Estimates for ideal, clean interfaces

P6/mmm TaB2(0001) on top of Fm-3m KF(100) / surrogate r²SCAN+rVV10 (remark: this method failed a lab check: work of separation) / ideal work of separation 0.4 J/m^2
P63/mcm Ta5N6(0001) on top of P3112 V6C5(0001) / surrogate r²SCAN+rVV10 / ideal work of separation 3.5 J/m^2
Fm-3m Au(111) on top of P63mc MoN(10-11) / surrogate r²SCAN+rVV10 / ideal work of separation 2.4 J/m^2
Pm-3m LaSn3(110) on top of P21/c Pt5Se4(001) / surrogate r²SCAN+rVV10 / ideal work of separation 1.9 J/m^2
Pm-3m ZrIr3(110) on top of P63/mmc LiO(11-20) / surrogate r²SCAN+rVV10 (remark: this method failed a lab check: work of separation) / ideal work of separation 4.7 J/m^2
Fddd RuAl2(001) on top of P21 Te2O5(001) / surrogate r²SCAN+rVV10 / ideal work of separation 1.8 J/m^2
Pm-3m NiAl(110) on top of P4/mbm Ta3B2(111) / surrogate r²SCAN+rVV10 / ideal work of separation 3.8 J/m^2
P42/mnm TaO2(100) on top of R-3 CaSnO3(0001) / surrogate r²SCAN+rVV10 (remark: this method failed a lab check: work of separation) / ideal work of separation 0.8 J/m^2